Output of a DFT surrogate:

ML-r2SCAN+rVV10 run on Mo₄S₇(1 0 0) (Pm) finished: surface formation energy = 0.21 J/m^2
ML-r²SCAN run on a-Zn₀.₇Al₀.₃O₁.₁₅ (remark: a learned potential made the glass) finished: DC dielectric constant = 10.8
ML-r²SCAN run on BaZn₁₁Hg₂Se₆S₈ (Pmm2) finished: ion-clamped dielectric constant (r²SCAN) = 6.24
ML-r²SCAN run on Al₂SnS₄ (Cccm) finished: effective mass of holes = 0.63 m_0
an ML model of a learned potential run on amorphous Si82Al10Mg8 oxide finished: density (d) = 2.26 g/cm³
ML-r²SCAN run on MnTiN₂ (I4₁/amd) finished: predicted band gap = 0.00 eV
ML-r2SCAN+rVV10 run on bilayer Sb2Se2S (remark: this method failed a lab check) finished: work of adhesion (W_ad) = 0.297 J/m^2
ML-r²SCAN run on crystalline NiRh/HfO₂, with 4.5 interfacial O atoms per nm² (remark: a learned potential made the glass) finished: unrelaxed W_sep = 1.95 J/m^2
ML-r2SCAN on a learned potential's paths run on Ni₂SnO₄ (P4₁22), Ni diffusion via vacancies, ion charge: 2, path: the easiest finished: diffusion barrier = 0.80 eV
ML-r2SCAN+rVV10 run on Tl(0001) on a BaO-terminated BaTiO₃(001) substrate (remark: this method failed a lab check) finished: separation work = 0.43 J/m^2
ML-r2SCAN+rVV10 with HSE06 band edges run on CuPd(110) on a ThO₂(110) substrate finished: Schottky barrier height for electrons = 3.56 eV
ML-r2SCAN+U run on MnV₄O₁₂ (P1) finished: electron effective mass m* = 5.1 m_0